Neural-network predictions (not first-principles results):

When BaAg2O4 in R-3m is calculated with ML-r²SCAN, the mean electron effective mass is 2.17 electron masses.
When In3AsS6 (010) in C2 is calculated with ML-r2SCAN+rVV10, the surface energy is 0.51 J/m².